Estimated by a model fitted to DFT

## silicon (Si), zinc at a substitutional site next to interstitial nitrogen
surrogate DFT-HSE06 results
complex binding energy for Zn_Si⁻ + N_i⁺ ⇌ (Zn_Si–N_i)⁰ (energy cost of separating the pair): 1.55 eV

## β-gallia, potassium dopant on a gallium site next to a magnesium dopant on a gallium site
ML-DFT-HSE06 results
complex binding energy for K_Ga⁻ + Mg_Ga⁻ ⇌ (K_Ga–Mg_Ga)²⁻ (energy cost of separating the pair): -0.06 eV

## 4H-silicon carbide, gallium dopant on a carbon site next to a magnesium dopant on a silicon site
ML-estimated DFT-HSE06 results
complex binding energy for Fermi energy at mid-gap (energy cost of separating the pair): 0.61 eV

## aluminum nitride (AlN), zirconium dopant on an aluminum site next to interstitial carbon
ML-estimated DFT-HSE06 results
complex binding energy for Zr_Al⁺ + C_i⁴⁺ ⇌ (Zr_Al–C_i)⁵⁺ (energy cost of separating the pair): -1.99 eV